Approximate values: calculated results with some random noise added.

Checked the approximate HSE06 migration barrier for 3D percolation for La$_{\mathrm{i}}$ diffusion in indium phosphide (q=+3) and got about 1.4 eV.
For the pairing energy for (Ga$_{\mathrm{In}}$–Zn$_{\mathrm{In}}$)$^{•}$ from Ga$_{\mathrm{In}}^{×}$ + Zn$_{\mathrm{In}}^{•}$ (energy released on pairing) for a Zn–Ga defect pair (Zn$_{\mathrm{In}}$–Ga$_{\mathrm{In}}$) in c-indium oxide (remark: the host may rearrange around Ga_In–Zn_In(+1); the host may rearrange around Zn_In(+1)), the approximate PBE0 value is 0.0 eV.
[approximate HSE06+SOC] The valence band step from In$_{0.1875}$Al$_{0.8125}$As to AlAs$_{0.6875}$Sb$_{0.3125}$ for the AlAs$_{1-x}$Sb$_{x}$ (x = 0.3125)–In$_{x}$Al$_{1-x}$As (x = 0.1875) heterointerface, (001) orientation, at the in-plane lattice constant of GaAs is about 0.66 eV.
Approximate r2SCAN peak energy of the highest guest-atom jump for C migration by the vacancy mechanism in Si (Fd-3m, diamond-cubic, on Si's site, paired with a vacancy of Si, charge -1, unpaired electrons: 1): 3.36 eV.
When S on N's site next to a vacancy of N in BN (F-43m) (remark: S_N–v_N(-2) can rearrange into a lower defect; S_N–v_N(-2) has rearranged away from the named sites; S_N–v_N can rearrange into a lower defect) is treated with approximate HSE06, the metastable double acceptor level (−1/−2) below E$_{c}$ is 1.86 eV.
With approximate r2SCAN, the activation barrier for 3D migration (upper bound) for migration of the F$_{\mathrm{O}}$–v$_{\mathrm{O}}$ pair in zinc oxide (q=+3) (remark: The guest and the vacancy have formal charges of one sign, so they may repel, and be kept together only by the definition; The lowest form's or the saddle's largest moves, in the smaller cell and then in HSE06, add up to over 0.8 Å, so HSE06's value is less sure) is about 1.47 eV.
Checked the approximate HSE06 double donor level (+2/+1) above E$_{v}$ for an O interstitial in α-alumina (remark: the host may rearrange around O_i(+2)) and got about 0.71 eV.
Method: approximate PBE0; property: acceptor level (0/−1) above E$_{v}$; structure: a Zr-on-Hf substitution in o-hafnium oxide (Pca2$_{1}$); value: about 5.73 eV.
For Cu migration by the vacancy mechanism in Pt (Fm-3m, fcc, on Pt's site, paired with a vacancy of Pt), the single-vacancy formation energy at the approximate r2SCAN level of theory is 0.64 eV.
Based on approximate HSE06, the pairing energy for neutral pair from neutral constituents (energy released on pairing) for Sb on Ge's site next to interstitial H in rutile GeO2 (P42/mnm) is estimated at about -0.53 eV.
For Cl migration by the interstitial mechanism in ZrO2 (P21/c, monoclinic, charge -1) (remark: The r2SCAN search in 240 sites also met a path whose top is at only about 1.1 eV), the activation barrier for 3D migration (upper bound) expected from approximate r2SCAN is about 3.08 eV.
The approximate r2SCAN+rVV10 with HSE06 band edges prediction for the valence band step from PtSeTe to MoSe$_{2}$ of 1L-PtSeTe/1L-MoSe$_{2}$ (remark: this method failed a lab check: barrier for holes) is about -0.91 eV.
